These calculated values have been blurred a little, so none is exact

* zircon-type hafnium(IV) silicate, La on the Hf site neighboring La on the Hf site: approximate HSE06 hybrid DFT charge-state transition level (+/0) referenced to the VBM -0.55 eV
* MgO (space group Fm-3m), Ga on Mg's site next to Ti on Mg's site: approximate HSE06 hybrid DFT charge-state transition level (3+/2+) referenced to the VBM 2.81 eV
* alpha-quartz silicon(IV) oxide (space group P3₂21), Mg on the Si site neighboring a K interstitial: approximate HSE06 hybrid DFT (remark: the host may rearrange around Mg_Si–K_i(-3); Mg_Si–K_i(-3) may not be converged; at or just beyond a band edge in HSE06) charge-state transition level (−/3−) referenced to the VBM 7.85 eV
* zinc-blende carborundum, Al on the Si site neighboring B on the C site: approximate HSE06 hybrid DFT (remark: at or just beyond a band edge in HSE06) charge-state transition level (+/0) referenced to the VBM -0.32 eV